formula	theory	remark	valence offset (film less substrate) [eV]
film of cubic ZnSe (110) on defect chalcopyrite ZnAl2Te4 (100)	ML-r2SCAN+rVV10 with HSE06 band edges	-	0.07
film of cubic ZnS (110) on mullite-type Bi2Al4O9 (001), lattice match 2	ML-r2SCAN+rVV10 with HSE06 band edges	-	0.88
film of trigonal HfSe2 (0001) on trigonal AlPO4 (10-10)	ML-r2SCAN+rVV10 with HSE06 band edges	-	4.91
film of SiC (110) [F-43m] on scheelite-type CaWO4 (001)	ML-r2SCAN+rVV10 with HSE06 band edges	-	3.04
film of 2H delafossite AgAlO2 (11-20) on cubic GaAs (100)	ML-r2SCAN+rVV10 with HSE06 band edges	-	-1.94
film of trigonal CaMg2Bi2 (0001) on tetragonal Cu2HgSiTe4 (001)	ML-r2SCAN+rVV10 with HSE06 band edges	-	1.01
film of half-Heusler NbFeSb (110) on zircon-type ZrSiO4 (100)	ML-r2SCAN+rVV10 with HSE06 band edges	-	4.15
film of wolframite-type ZnWO4 (110) on rhombohedral RbHoS2 (10-14)	ML-r2SCAN+rVV10 with HSE06 band edges	4f levels left out	-2.69
P-4m2 AlInAs2(100) [zincblende (110)] on Fm-3m BaF2(110)	ML-r2SCAN+rVV10 with HSE06 band edges	-	5.79
R-3m NaInSe2(11-20) on Pnma CaZrO3(010)	ML-r2SCAN+rVV10 with HSE06 band edges	-	1.77
film of orthorhombic Ge2ON2 (110) on hexagonal GaN (10-10)	ML-r2SCAN+rVV10 with HSE06 band edges	-	-1.07
film of trigonal CaMg2Bi2 (0001) on orthorhombic La4O4Se3 (100)	ML-r2SCAN+rVV10 with HSE06 band edges	-	2.13
film of cubic CdTe (110) on cubic InP (110)	ML-r2SCAN+rVV10 with HSE06 band edges	-	0.09
film of cubic CsHgF3 (100) on cubic C (110), lattice match 2	ML-r2SCAN+rVV10 with HSE06 band edges	-	0.01
film of rhombohedral MoS2 (0001) on cubic GaAs (110), lattice match 2	ML-r2SCAN+rVV10 with HSE06 band edges	-	-0.38
film of tetragonal Sm2O2Te (103) on orthorhombic GeSe (100)	ML-r2SCAN+rVV10 with HSE06 band edges	4f levels left out	-0.22
P3121 GeO2(10-10) on R-3 SbI3(01-12)	ML-r2SCAN+rVV10 with HSE06 band edges	-	-2.90
Pmc21 InGaN2(100) [wurtzite (11-20)] on R-3m Ba2NF(10-14)	ML-r2SCAN+rVV10 with HSE06 band edges	-	-0.04
film of TiO2 (100) [P42/mnm] on cubic SrS (100)	ML-r2SCAN+rVV10 with HSE06 band edges	-	-2.21
film of rhombohedral SmSI (0001) on cubic CaF2 (111)	ML-r2SCAN+rVV10 with HSE06 band edges	4f levels left out	2.96
Cmc21 Ag5SbS4(110) on R-3m RbLaO2(10-11), fit 2	ML-r2SCAN+rVV10 with HSE06 band edges	-	0.69
P42/mnm GeO2(100) on I4/mmm Sr4P2O(001)	ML-r2SCAN+rVV10 with HSE06 band edges	-	-3.39
film of tetragonal CuAlS2 (101) on t-HfO2 (001)	ML-r2SCAN+rVV10 with HSE06 band edges	-	3.54
film of tetragonal ZnF2 (100) on trigonal HfS2 (0001), lattice match 2	ML-r2SCAN+rVV10 with HSE06 band edges	-	-3.35